Crystal & Space group & System & Method & Remark & Result \\
\hline
hexagonal ScGaBi₂ & P6/mmm & neutral Bi vacancy, Bi-rich growth conditions & ML-r2SCAN+rVV10 & - & formation energy 0.78 eV \\
YSc2In3C6 & C2/m & - & ML-r2SCAN+rVV10 & - & bulk modulus 103 GPa \\
IH3C5O3S & P-1 & I migration by the vacancy mechanism, charge: 1, path: the easiest & ML-r2SCAN on a learned potential's paths & - & migration barrier 0.80 eV \\
CuZn (110)/single-layer ZrNCl & - & - & ML-r2SCAN+rVV10 with HSE06 band edges & this method failed a lab check & electron barrier 0.26 eV \\
Ca2MgV29Si2O44 & P21 & - & ML-HSE06 & - & estimated band gap 1.16 eV \\
film of largely disordered InCd on amorphous ZrO₂ & - & - & ML-r²SCAN & a learned potential made the glass & unrelaxed work of separation 0.58 J/m² \\
orthorhombic Ge₅Rh₂Ga₄ & Pbam & (100) slab & ML-r²SCAN & - & surface energy 0.93 J/m2 \\
Zr₂Rh in contact with InAlAs₂ (001) & - & - & ML-r²SCAN & - & interface energy -0.26 J/m² \\
K2NpTl2IO5 & R-3m & at 300 K & ML-r²SCAN & - & isotopically pure lattice thermal conductivity 1.04 W/(m K) \\
tetragonal Ba₄In₂Te₂Se₅ & P4/mbm & Sn at the In position & an ML model of the study of a defect (r2SCAN+rVV10, against HSE06's band edges) & further charges may be stable & defect's formation energy in mid-gap, under the growth that favours it 0.47 eV \\
PdBi₂/single-layer ZrNCl & - & - & ML-r2SCAN+rVV10 with HSE06 band edges & this method failed a lab check & electron barrier 0.14 eV \\
RbTe3 & P-3m1 & (11-21) surface & ML-r2SCAN+rVV10 & - & surface energy 0.28 J/m2 \\
hexagonal zirconium (Zr) & P6₃/mmc & Se at infinite dilution & ML-r²SCAN & - & heat of solution from its element -1.16 eV \\
rhombohedral CsMn₂Sn₂TeBr₁₁ & R3 & - & ML-r2SCAN+rVV10 & - & formation energy -1.01 eV/atom \\
cubic potassium trifluorozincate (KZnF₃) & Pm3̄m & (110) slab, from the bulk band edges & ML-HSE06 & - & ionization potential 9.02 eV \\
a-Zr₇₅Ta₂₀Ga₅ & - & - & ML-r²SCAN & a learned potential made the glass; the modulus is about 15% above a fully relaxed glass's & Young's modulus 74 GPa \\
monoclinic BiVO₄ (010) contacted by TaC (100) & - & - & ML-r2SCAN+rVV10 with HSE06 band edges & this method failed a lab check & electron barrier 0.22 eV \\
C9H13NO10 & P-1 & - & ML-r2SCAN+rVV10 & - & shear modulus 9.5 GPa \\
cubic Rb₂KCrBr₆ & Fm3̄m & - & ML-r2SCAN+U+rVV10 & - & hole mass 2.44 m_e \\
tetragonal MgHf₂FeAu₂Al₂ & P4̄m2 & - & ML-r²SCAN & - & plasma frequency 3.04 eV \\
monoclinic KLiGdF₅ & P2₁/c & - & ML-r²SCAN & - & electron effective mass 41 m_e \\
melt-quenched amorphous 59SiO₂–41TiO₂ (mol%) & - & - & ML-r2SCAN+rVV10 & a learned potential made the glass & density 2.71 g/cm³ \\
film of crystalline W₃AlN₄ on amorphous HfO₂ & - & - & ML-r²SCAN & a learned potential made the glass & unrelaxed work of separation 2.11 J/m² \\
monoclinic Ba₃Sr₉Zr₂O₁₆ & P2₁ & at T = 300 K & ML-r²SCAN & - & isotopically pure lattice thermal conductivity 2.00 W/(m K) \\